Surrogate-model predictions

Q: What does ML-DFT-HSE06 give for Hf-site Nb complexed with interstitial F in o-hafnium dioxide (space group Pca2_1, No. 29) (remark: shallow levels aren't counted)?
A: The (2-/-) defect level above the top of the valence band is 4.6 eV.